A fitted model's guesses (not simulated directly)

PrErS3 in P2_1/m, #11
functional: ML-r2SCAN meta-GGA
remark: 4f levels left out
estimated band gap: 1.0 eV

LiMgCo4 in F-43m
functional: ML-r2SCAN meta-GGA
estimated band gap: 0.0 eV